Surrogate-model predictions

## monoclinic hafnium dioxide, pair made of a tungsten-on-hafnium substitution and the copper interstitial
ML-HSE06 results
pairing energy (positive = bound) for W_Hf[1-] + Cuᵢ[1+] → (W_Hf–Cuᵢ)[0]: 0.87 eV